crystal & functional & remark & result \\
\hline
arsenic(0001)/silver gallium sulfide (101) & ML-r2SCAN+rVV10 with HSE06 band edges & this method failed a lab check & electron barrier 0.95 eV \\
As$_{0.21}$Se$_{0.68}$S$_{0.11}$ glass & ML-r²SCAN & a learned potential made the glass & static dielectric constant 9.1 \\